Estimates for ideal, clean interfaces

{"formula": "tetragonal PaAs₂(001) deposited on rhombohedral PdCoO₂(0001)", "xc": "estimated r²SCAN+rVV10", "interface separation energy [J/m²]": 3.95}
{"formula": "tetragonal CuAu(101) deposited on cubic Si(100)", "xc": "estimated r²SCAN+rVV10", "remark": "this method failed a lab check: work of separation", "interface separation energy [J/m²]": 2.34}
{"formula": "Chevrel-phase Mo₃Te₄(101̄1) deposited on tetragonal MoO₂(001)", "xc": "estimated r²SCAN+rVV10", "interface separation energy [J/m²]": 1.14}
{"formula": "orthorhombic Pd₃Te₂(010) deposited on cubic CdS(110)", "xc": "estimated r²SCAN+rVV10", "remark": "this method failed a lab check: work of separation", "interface separation energy [J/m²]": 0.83}
{"formula": "Heusler Co₂MnSn(110) deposited on tetragonal GeO₂(100)", "xc": "estimated r²SCAN+rVV10", "remark": "this method failed a lab check: work of separation", "interface separation energy [J/m²]": 1.47}
{"formula": "P4/mmm TaRu(110) on Fm-3m KBr(100)", "xc": "estimated r²SCAN+rVV10", "remark": "this method failed a lab check: work of separation", "interface separation energy [J/m²]": 0.48}
{"formula": "C15 YRh₂(100) deposited on tetragonal MnGa(001)", "xc": "estimated r²SCAN+rVV10", "interface separation energy [J/m²]": 3.81}
{"formula": "cubic LaS(100) deposited on orthorhombic NiSi(011)", "xc": "estimated r²SCAN+rVV10", "interface separation energy [J/m²]": 1.88}
{"formula": "tetragonal LaCuOSe(100) deposited on hexagonal SrCuAs(101̄0)", "xc": "estimated r²SCAN+rVV10", "interface separation energy [J/m²]": 1.04}
{"formula": "TiSi₂(010) [Cmcm] deposited on trigonal Ge₂Sb₂Te₅(0001)", "xc": "estimated r²SCAN+rVV10", "remark": "this method failed a lab check: work of separation", "interface separation energy [J/m²]": 1.32}
{"formula": "Fm-3m Ca(111) on P63/mmc ScTe(10-13)", "xc": "estimated r²SCAN+rVV10", "interface separation energy [J/m²]": 1.22}
{"formula": "α-cristobalite-type SiO₂(001) with a CuPd(110) overlayer", "xc": "estimated r²SCAN+rVV10", "remark": "this method failed a lab check: a work of adhesion's change between two substrates", "work of interfacial separation per unit area [J/m²]": 1.58}
{"formula": "tetragonal Mo₅Ge₃(101) deposited on hcp Os(0001)", "xc": "estimated r²SCAN+rVV10", "interface separation energy [J/m²]": 4.9}
{"formula": "rhombohedral MgTiO₃(101̄4) deposited on orthorhombic antiperovskite Sr₃SiO(100)", "xc": "estimated r²SCAN+rVV10", "interface separation energy [J/m²]": 0.98}
{"formula": "orthorhombic Na₂PtO₂(011) deposited on hexagonal AlN(101̄0)", "xc": "estimated r²SCAN+rVV10", "interface separation energy [J/m²]": 2.05}
{"formula": "cubic Yb(100) deposited on orthorhombic FeSe₂(101)", "xc": "estimated r²SCAN+rVV10", "remark": "this method failed a lab check: work of separation", "interface separation energy [J/m²]": 2.01}
{"formula": "P4/mmm PdHg(101) on Fm-3m ThP(100)", "xc": "estimated r²SCAN+rVV10", "interface separation energy [J/m²]": 1.91}
{"formula": "cubic Mg₃NF₃(100) deposited on tetragonal Ba₃In₂O₆(001)", "xc": "estimated r²SCAN+rVV10", "interface separation energy [J/m²]": 2.07}
{"formula": "orthorhombic ZrSi(111) deposited on α-Po(100)", "xc": "estimated r²SCAN+rVV10", "interface separation energy [J/m²]": 1.13}
{"formula": "monoclinic Nb₂Se(100) deposited on half-Heusler NdPdBi(110)", "xc": "estimated r²SCAN+rVV10", "remark": "this method failed a lab check: work of separation", "interface separation energy [J/m²]": 1.65}
{"formula": "pyrite-type PdAs₂(111) deposited on hexagonal NbSi₂(0001)", "xc": "estimated r²SCAN+rVV10", "interface separation energy [J/m²]": 2.79}
{"formula": "P63/mmc Ru(10-10) on I4/mcm Ta2Ni(110)", "xc": "estimated r²SCAN+rVV10", "interface separation energy [J/m²]": 6.67}
{"formula": "fcc Ag(111) deposited on cubic Ca₃SnO(100)", "xc": "estimated r²SCAN+rVV10", "remark": "this method failed a lab check: work of separation", "interface separation energy [J/m²]": 1.01}
{"formula": "rock-salt InTe(100) deposited on hexagonal TiSe(101̄0)", "xc": "estimated r²SCAN+rVV10", "interface separation energy [J/m²]": 0.76}